# Predictions of a model fitted to DFT for materials that may not exist

amorphous Bi<sub>38</sub>Ge<sub>26</sub>Se<sub>36</sub> / ML-r2SCAN+rVV10 (remark: a learned potential made the glass) / formation energy relative to the pure elements -0.12 eV per atom
amorphous BSiO<sub>x</sub>N<sub>y</sub> (B:Si = 57:43, O:N = 69:31) / ML-r2SCAN+rVV10 (remark: a learned potential made the glass) / formation energy relative to the pure elements -2.10 eV per atom
amorphous Al78B16Co6 / ML-r2SCAN meta-GGA (remark: a learned potential made the glass) / formation energy relative to the pure elements 0.05 eV per atom
amorphous Sn<sub>0.31</sub>In<sub>0.3</sub>Ga<sub>0.21</sub>Zn<sub>0.18</sub>O<sub>1.565</sub> / ML-r2SCAN+rVV10 (remark: a learned potential made the glass) / formation energy relative to the pure elements -1.79 eV per atom
amorphous Ta<sub>0.82</sub>Al<sub>0.07</sub>Zn<sub>0.06</sub>La<sub>0.05</sub>O<sub>2.29</sub> / ML-r2SCAN+rVV10 (remark: a learned potential made the glass) / formation energy relative to the pure elements -3.03 eV per atom
amorphous Bi<sub>0.67</sub>Zn<sub>0.33</sub>O<sub>1.335</sub> / ML-r2SCAN+rVV10 (remark: a learned potential made the glass) / formation energy relative to the pure elements -1.32 eV per atom
amorphous La<sub>0.36</sub>Si<sub>0.29</sub>Zr<sub>0.26</sub>Hf<sub>0.09</sub>O<sub>1.82</sub> / ML-r2SCAN+rVV10 (remark: a learned potential made the glass) / formation energy relative to the pure elements -3.54 eV per atom
amorphous P47Zn40Ni13 oxide / ML-r2SCAN+rVV10 (remark: a learned potential made the glass) / formation energy relative to the pure elements -2.18 eV per atom
amorphous Al<sub>13</sub>Ga<sub>69</sub>N<sub>18</sub> (mass density 2.253 g cm⁻³) / ML-r2SCAN+rVV10 (remark: a learned potential made the glass) / formation energy relative to the pure elements -0.10 eV per atom
amorphous SiLaO<sub>x</sub>N<sub>y</sub> (Si:La = 94:6, O:N = 35:65) / ML-r2SCAN+rVV10 (remark: a learned potential made the glass) / formation energy relative to the pure elements -1.70 eV per atom
amorphous Zr<sub>0.86</sub>Lu<sub>0.14</sub>O<sub>1.93</sub> / ML-r2SCAN+rVV10 (remark: a learned potential made the glass) / formation energy relative to the pure elements -3.70 eV per atom
amorphous B47C42H11 at 2.249 g/cm³ / ML-r2SCAN+rVV10 (remark: a learned potential made the glass) / formation energy relative to the pure elements 0.33 eV per atom